Read every value below as a machine-learned estimate of what the stated method would give, not as a calculation or measurement. Some random noise has been added.

Within surrogate r²SCAN, the best-site segregation energy for the Fe interstitial at the buried interface of Yb3Ge5-covered Si (111) (remark: an idealized interface) comes to -0.74 eV.
For reference, the surrogate r²SCAN best-site segregation energy (interface minus semiconductor interior) for an interface between Ni2Ga3 and Si (100) containing F at an interstitial site (remark: an idealized interface) is about -1.3 eV.
The short answer is that the surrogate r²SCAN bulk-to-interface segregation energy for Ta2Si on Si (100) with a single Ta interstitial at the interface (remark: an idealized interface) is -2.3 eV.
For substitutional Se on the Si site at the interface that Si (100) forms with TiSe (remark: an idealized interface), the solute segregation energy (energy with the dopant at its preferred interface site less that with it in the semiconductor) expected from surrogate r²SCAN is -2.8 eV.
Within the surrogate r²SCAN approximation, the segregation energy (best interface site versus semiconductor bulk, negative values favour pile-up) for the Pt2Ga3/Si (111) heterointerface hosting B at a site normally held by Si (remark: an idealized interface) takes the value -0.6 eV.
The surrogate r²SCAN dopant segregation energy (best interface site relative to the semiconductor interior, negative if the interface is preferred) for a substitutional S atom at the Ge (100) face beneath a layer of Mo2N (remark: an idealized interface) is -2.0 eV.
The value we adopt for the surrogate r²SCAN interface segregation energy (referenced to the dopant inside the semiconductor, negative if the best interface site attracts it) of the Au interstitial sitting between the a-Mg0.8Al0.2O1.1 film and the Si (100) surface (remark: an idealized interface; a learned potential made the glass) is -1.1 eV.
This section concerns Bi substituting for Ge at the boundary between Ge (100) and a film of ZrN (remark: an idealized interface), whose segregation energy (energy change on moving the dopant from inside the semiconductor to its most stable interface site) in surrogate r²SCAN is -2.0 eV.
In surrogate r²SCAN, the interface segregation energy associated with the Sb-on-Si substitution placed at the V3Ge (relaxed from COD 1538974)-on-SiGe (110) interface (remark: an idealized interface) is -1.17 eV.
The surrogate r²SCAN prediction for the solute segregation energy (energy with the dopant at its preferred interface site less that with it in the semiconductor) of Sb on the Si sublattice at the Mg (hcp)/SiGe (100) interface (remark: an idealized interface) is -2.3 eV.
Checked the surrogate r²SCAN energy of segregation (dopant at the optimal interface site minus dopant in the semiconductor) for an extra Co atom between lattice sites at the Ni3Si/SiGe (100) interface (remark: an idealized interface) and got -2.96 eV.
The table lists the surrogate r²SCAN segregation energy (dopant energy at the best interface site minus that inside the semiconductor) for Hf at an interstitial site at the buried interface of GdSi2-covered Ge (100) (remark: an idealized interface) as -2.8 eV.
Our surrogate r²SCAN estimate of the interfacial segregation energy for Te on the Si sublattice at the interface that SiGe (100) forms with V3Ge (remark: an idealized interface) is about -2.5 eV.
The segregation energy (energy change on moving the dopant from inside the semiconductor to its most stable interface site) for P substituting for Si at the buried interface of PtGe2-covered Si (100) (remark: an idealized interface), according to surrogate r²SCAN, is -1.24 eV.
